Surrogate-model predictions for materials that may not exist (not calculations).

When the (210) surface of Cd2ZnS3 in Pnma is calculated with ML-r2SCAN, the IP is 6.27 eV.
When the Ir (110)/1L SnSe2 contact is calculated with ML-r²SCAN+rVV10, the work of adhesion W_adh for rigid separation is 4.90 J m-2.
We ran ML-r2SCAN on Fe3Ni2Sr2 in #12 and found that its unscreened plasma frequency is 2.86 eV.
When SrBr2 (001) covered by Hf3AlN (001) is calculated with ML-r²SCAN+rVV10 (remark: this method failed a lab check), the work of separation (WoS) is 0.80 J m-2.
When a LaGe/InAs (001) Schottky junction is calculated with ML-r²SCAN with HSE06 band edges (remark: this method failed a lab check), the n-type barrier height is -0.70 eV.
We ran ML-r²SCAN+rVV10 on InSe (0001) (P-6m2) covered by NiTe2 (0001) (remark: this method failed a lab check) and found that its work of separation (WoS) is 0.29 J m-2.
When beryllium vacancy migration in Mg3BeS4 in #121 (ion charge: 2, path: the easiest) is calculated with ML-r²SCAN on a learned potential's paths, the migration barrier is 1.32 eV.
We ran ML-r²SCAN+U+rVV10 on CoH10As4O16 in #2 and found that its K_0 is 37.2 GPa.
When V_O in Ti3B16O6N16 in #147 (defect formation energy minimized over growth conditions) is calculated with ML-r²SCAN with HSE06 band edges (remark: further charges may be stable), the ΔH_f (E_F = E_VBM + E_g/2) is 2.18 eV.
We ran ML-r²SCAN+U on Mg10Ni5Sc4O21 in #15 and found that its average electron effective mass is 7.9 m_0.
We ran ML-r2SCAN on a-SnO2-Ta2O5-La2O3-SiO2 (molar ratio 54.8:15.3:12.1:17.8) (remark: a learned potential made the glass) and found that its static relative permittivity ε_r is 15.5.
When LuAuS2 in #156 is calculated with ML-r2SCAN, the average electron effective mass is 0.44 m_0.
When Mg4V6O4N5 in Cmmm is calculated with ML-r2SCAN, the formation energy is -1.86 eV atom⁻¹.
When the HfO2/largely disordered Hf3Pd interface, interfacial oxygen 7 nm⁻² is calculated with ML-r2SCAN (remark: a learned potential made the glass), the work of adhesion W_ad for rigid separation is 3.82 J m-2.
We ran an ML model of the study of adsorption in HSE06+D4 (starting from r²SCAN's structures) on the (10-1) surface of Ba3AgO in #12 and found that its energy of adsorption of sulfur from D4-corrected HSE06 is -2.97 eV.
We ran ML-r²SCAN with HSE06 band edges on C on P's site in GaAl3P4 in P-43m (remark: further charges may be stable) and found that its trap level E_t − E_v (0/-) is 0.09 eV.